crystal, theory, predicted band gap Eg of MgS₀.₅Se₀.₂₅Te₀.₂₅ [eV]
GaAs0.9375Sb0.0625/MgS0.5Se0.25Te0.25 on Si0.5Ge0.5(001), ML-HSE06 with spin–orbit coupling, 2.5